{"formula": "AgY3", "sg": "Cmmm", "xc": "ML-DFT-r2SCAN", "CIELAB lightness": 77.8}
{"formula": "DyPt₄Si₁₂", "sg": "Im3̄", "xc": "ML-DFT-r2SCAN", "product of electrical resistivity ρ and carrier mean free path λ [×10⁻¹⁶ Ω m²]": 16.1}
{"formula": "K2Sn3O6(O2)", "sg": "P21/m", "xc": "ML-r²SCAN0", "net magnetic moment μ [Bohr magnetons per atom]": 0.000}
{"formula": "Zr12Ni2Ge9C9", "sg": "P63/mmc", "xc": "ML-DFT-r2SCAN", "imaginary permittivity ε″ at 633 nm": 18.4}